formula, symmetry, case, functional, ionization energy [eV]
YAlN2, Pmc21, "(120) surface, from the bulk band edges", ML-r2SCAN meta-GGA, 3.40
Cd₃P₃Se₂N, C2/c, "(001)-oriented surface, from the bulk band edges", ML-r2SCAN meta-GGA, 5.28
Ca₄Pt₃O₁₀, Pbca, "(010)-oriented surface, from the bulk band edges", ML-HSE06 hybrid DFT, 6.18
C10H12S4, P-1, "(-111) surface, from the bulk band edges", ML-HSE06 hybrid DFT, 5.36
Sr₅Ga₂As₆, Pbam, "(041)-oriented surface, from the bulk band edges", ML-HSE06 hybrid DFT, 3.70
ordered Mg₀.₂₅Hg₀.₇₅Te, P-43m, "(210)-oriented surface, from the bulk band edges", ML-HSE06 hybrid DFT, 5.56
Sr₂MgMoO₆ (strontium magnesium molybdenum oxide), Fm-3m, "(100)-oriented surface, from the bulk band edges", ML-r2SCAN meta-GGA, 4.92
Ag₈Mo₇O₂₅, C2/m, "(30-1)-oriented surface, from the bulk band edges", ML-HSE06 hybrid DFT, 7.15